ML-r2SCAN+rVV10 predicts that AlZnAsTe (Pmn21, #31) has a shear elastic modulus of 34 GPa.
ML-r²SCAN predicts that GaIrMg2Ba (P4/mmm, #123) has a shear elastic modulus of 32 GPa.